ML-r2SCAN+rVV10 predicts that a WC-type MoP(0001)/hexagonal AlN(11-20) stack (remark: this method failed a lab check) has a work of separation of 2.9 J/m². ML-r2SCAN+rVV10 gives a hexagonal NbN(10-10)/cubic PbSe(110) stack (remark: this method failed a lab check) a work of separation of 0.5 J/m². ML-r2SCAN+rVV10 predicts that a D03 LaMg3(110)/fcc Cu(111) stack (remark: this method failed a lab check) has a work of separation of 2.6 J/m². ML-r2SCAN+rVV10 predicts that a hexagonal La(0001)/hexagonal CaIn2P2(0001) stack, coincidence cell 3 (remark: this method failed a lab check) has a work of separation of 2.4 J/m². ML-r2SCAN+rVV10 predicts that a fluorite-type PtIn2(111)/tetragonal SnO2(100) stack (remark: this method failed a lab check) has a work of separation of 1.0 J/m². ML-r2SCAN+rVV10 gives a tetragonal CuAu(001)/SiO2(001) [P4_12_12] stack (remark: this method failed a lab check) a work of separation of 2.0 J/m². ML-r2SCAN+rVV10 predicts that a rhombohedral Sb2Te3(0001)/cubic Yb(111) stack (remark: this method failed a lab check) has a work of separation of 1.8 J/m². ML-r2SCAN+rVV10 gives P4/nmm ZrS(001) on P63mc CdS(0001)A (remark: this method failed a lab check) a work of separation of 0.6 J/m². ML-r2SCAN+rVV10 predicts that a cubic LiCl(100)/cubic ZnS(110) stack (remark: this method failed a lab check) has a work of separation of 0.3 J/m². ML-r2SCAN+rVV10 predicts that a cubic SrTl(111)/rhombohedral BaGeF6(01-12) stack (remark: this method failed a lab check) has a work of separation of 0.8 J/m². ML-r2SCAN+rVV10 gives Pm-3m SrZrO3(110) on P42/m La2Pd2O5(110) (remark: this method failed a lab check) a work of separation of 1.4 J/m². ML-r2SCAN+rVV10 gives a cubic CeO2(110)/orthorhombic YF3(010) stack (remark: this method failed a lab check) a work of separation of 1.0 J/m². ML-r2SCAN+rVV10 gives a fcc Cu(100)/cubic KTaO3(110) stack (remark: this method failed a lab check) a work of separation of 0.9 J/m². ML-r2SCAN+rVV10 predicts that a tetragonal ZrSiSe(001)/tetragonal HfO2(100) stack (remark: this method failed a lab check) has a work of separation of 0.5 J/m². ML-r2SCAN+rVV10 gives a cubic LaZn(100)/orthorhombic Ag2SiO3(011) stack (remark: this method failed a lab check) a work of separation of 3.3 J/m². ML-r2SCAN+rVV10 gives an A-type Nd2O3(0001)/orthorhombic Cd2GeAs4(100) stack (remark: this method failed a lab check) a work of separation of 0.6 J/m².